compound; space group; method; result
BCoMn; Pbcm; ML-r2SCAN, quasi-harmonic to first order; direction-averaged linear expansion coefficient αL(300 K) computed with the r2SCAN functional 9.5 10⁻⁶/K
NSnSr3; Pm-3m; ML-DFT-r2SCAN; αV/3 at room temperature 13.4 10⁻⁶/K
Ba3Nb5O14N; Pc; ML-r2SCAN, quasi-harmonic to first order; direction-averaged linear expansion coefficient αL(300 K) computed with the r2SCAN functional 8.7 10⁻⁶/K
HfTi3C2S2; P3m1; ML-r2SCAN+rVV10, quasi-harmonic to first order; direction-averaged linear expansion coefficient αL(300 K) computed with the r2SCAN functional 7.3 10⁻⁶/K
La4Mg3Nb3Ni6Si3; P-4m2; ML-r2SCAN, quasi-harmonic to first order; direction-averaged linear expansion coefficient αL(300 K) computed with the r2SCAN functional 9.8 10⁻⁶/K
C4Na; Immm; ML-r2SCAN+rVV10, quasi-harmonic to first order; direction-averaged linear expansion coefficient αL(300 K) computed with the r2SCAN functional 23.6 10⁻⁶/K
AlC2Ta3 MAX phase; -; ML-r2SCAN, quasi-harmonic to first order; direction-averaged linear expansion coefficient αL(300 K) computed with the r2SCAN functional 5.7 10⁻⁶/K
GaLuO3; Pnma; ML-DFT-r2SCAN; αV/3 at room temperature 7.8 10⁻⁶/K
ordered La4ZnTe0.75S2.25; R-3m; ML-r2SCAN, quasi-harmonic to first order; direction-averaged linear expansion coefficient αL(300 K) computed with the r2SCAN functional 11.3 10⁻⁶/K
AlCNb3; Pm-3m; ML-r2SCAN, quasi-harmonic to first order; direction-averaged linear expansion coefficient αL(300 K) computed with the r2SCAN functional 5.4 10⁻⁶/K
CoCu6Ni3Rh2; P21/c; ML-r2SCAN, quasi-harmonic to first order; direction-averaged linear expansion coefficient αL(300 K) computed with the r2SCAN functional 12.3 10⁻⁶/K
HgMn2O4; I41/amd; ML-r2SCAN, quasi-harmonic to first order; direction-averaged linear expansion coefficient αL(300 K) computed with the r2SCAN functional 8.6 10⁻⁶/K